Machine-learning estimates, not calculations

Task: estimate the ML-r2SCAN result for interstitial Pd, q = +2 in Ge (diamond-cubic).
Answer: long-range migration barrier 0.45 eV

Q: What does ML-predicted HSE06 give for the +3 state of interstitially diffusing Ti in HfO2 [P21/c] (monoclinic)?
A: The energy barrier for diffusion (excluding formation) is 2.6 eV.